A machine-learned model estimated all of the following values to approximate the stated functional; they are not calculations or measurements. Some random noise has been added.

Based on ML-r²SCAN, the interface segregation energy (lowest-energy interface site minus semiconductor bulk site) for a single titanium interstitial at the interface of SiGe(100) with an overlayer of RhSi (remark: an idealized interface) is estimated at -2.46 eV.
Our ML-r²SCAN estimate of the relaxed separation energy per unit area for In(101)/Mo-ended Mo₂B(001) with oxygen at 2.2 atoms per nm² between film and substrate (remark: not checked against measurements) is about 1.77 J m⁻².
For a single tungsten interstitial at the junction of TaN and Si(111) (remark: an idealized interface), we find the ML-r²SCAN segregation energy per dopant atom to be about -0.62 eV.
In ML-r²SCAN, the minimum segregation energy (interface minus semiconductor interior, at the most favourable site) associated with MoAl₅ on Si(111) with an interstitial ruthenium atom at the interface (remark: an idealized interface) is about -3.3 eV.
